Approximate values from a learned model for possibly hypothetical materials (not first-principles results).

When the (011) facet of U-Mo-Ru compound UMoRu2 in Pnma, orthorhombic is calculated with ML-r2SCAN meta-GGA, the specific surface energy is 2.21 J m⁻². When the (100) facet of La-Ni-Au compound La5Ni2Au2 in Cmce, orthorhombic is calculated with ML-r2SCAN meta-GGA, the specific surface energy is 0.71 J m⁻². We ran ML-r2SCAN meta-GGA on the (001) facet of barium zinc molybdenum fluoride BaZnMoF7 in P21/c, monoclinic and found that its specific surface energy is 0.55 J m⁻². When the (0001) surface of LaTiNbO6 in P312 is calculated with ML-r2SCAN meta-GGA, the specific surface energy is 1.04 J m⁻². We ran ML-r2SCAN meta-GGA on the (11-20) facet of hafnium silver telluride HfAg2Te6 in R3m, rhombohedral and found that its specific surface energy is 0.26 J m⁻². When the Y2SiS (001) surface in I41/amd, tetragonal is calculated with ML-r2SCAN+rVV10, the specific surface energy is 0.94 J m⁻². When the C12H18O2 (001) surface in P-1, triclinic is calculated with ML-r2SCAN+rVV10, the specific surface energy is 0.10 J m⁻². When the (11-21) facet of strontium beryllium tungsten nitride SrBe2WN4 in P31c, trigonal is calculated with ML-r2SCAN meta-GGA, the specific surface energy is 1.11 J m⁻².